Formula  Space group  Functional  Elastic shear modulus [GPa]
NaZrCuSeS2  P21/m  ML-DFT-r2SCAN  21.3
Al7GaGe7Pd13  Cm  ML-DFT-r2SCAN  47.9